crystal, symmetry, method, total (electronic + ionic) dielectric constant
triclinic Rb₂KBa₂Mo₂O₈(AsO₄), "P1̄, triclinic", ML-r²SCAN0, 7.8
monoclinic Y₂Sc₂As₂S₃, "C2/c, monoclinic", ML-r²SCAN, 22.9
DyIn2BiS6, R3m, ML-r²SCAN+rVV10, 21.4
spinel FeIn₂S₄, -, ML-r²SCAN+U and PBEsol+U, 14.5
rhombohedral BiNi₂FeO₆, "R3, rhombohedral", ML-r²SCAN+U and HSE06, 14.3
orthorhombic Ca₄Be₃Ni₆O₁₃, "Cmcm, orthorhombic", ML-r²SCAN and HSE06, 11.6
tetragonal Na₂Ca₄Zn₇SnP₁₀, "I4̄, tetragonal", ML-r²SCAN and r²SCAN+rVV10, 19.1
orthorhombic NH₄MnPO₄·H₂O, "Pnma, orthorhombic", "ML-r²SCAN+U, with HSE06's ε∞", 6.7
orthorhombic Mo₂O₃(PO₄)₂, "Pnma, orthorhombic", ML-r²SCAN and HSE06, 7.8
PtCr2O8, C2/m, ML-r²SCAN and r²SCAN+rVV10, 9.4
tetragonal KCd₂FeTe₄, "P4₂/nmc, tetragonal", ML-r²SCAN+rVV10, 12.5
tetragonal CaIn₂Se₄, "I422, tetragonal", ML-r²SCAN and r²SCAN+rVV10, 15.1
BeBCN3, P63/m, ML-r²SCANh, 5.74
tetragonal La₃AgIn₂Te₈, "I4̄2d, tetragonal", ML-HSEsol, 19.0
monoclinic Na₂O₂, "C2/m, monoclinic", ML-r²SCAN, 5.64
Gd(SeO4)F, Pnma, ML-r²SCAN and HSE06, 8.0
monoclinic Zn₂Al₂S₅, "P2₁, monoclinic", ML-r²SCAN, 7.6
orthorhombic PrCuO₃, "Ama2, orthorhombic", ML-r²SCAN, 13.5
triclinic Y₆Mg₃SiO₁₄, "P1, triclinic", ML-r²SCAN, 14.3
CaTeO4, P21/c, ML-HSE06, 11.8
orthorhombic SrZnZr₂N₄, "Cmcm, orthorhombic", ML-r²SCAN, 98
triclinic C₉H₈N₂O, "P1̄, triclinic", ML-r²SCAN, 4.12
tetragonal Ba₂AsSe, "I4₁/amd, tetragonal", ML-r²SCANh, 13.5
La4Lu3AlO12, P-1, ML-r²SCAN, 28.2
trigonal ZrSeMoO₈, "P3m1, trigonal", ML-r²SCAN and r²SCAN+rVV10, 10.6
monoclinic Cd₂P₂O₇, "C2/c, monoclinic", ML-r²SCAN, 8.4
monoclinic Cu₂TiF₈, "C2/m, monoclinic", ML-r²SCAN, 9.6
rhombohedral SrP₂TcO₆, "R3, rhombohedral", ML-r²SCAN+U and HSE06, 7.8
orthorhombic Be₂InSbN₄, "Pmn2₁, orthorhombic", ML-PBEsol+U, 13.0
HfP2S6, R3, ML-r²SCAN and r²SCAN+rVV10, 8.9
monoclinic Cs₂Rb₄Pd₉S₁₂, "Cm, monoclinic", ML-r²SCAN and r²SCAN+rVV10, 9.8
rhombohedral SiI₃, "R3̄, rhombohedral", ML-r²SCAN and r²SCAN+rVV10, 5.41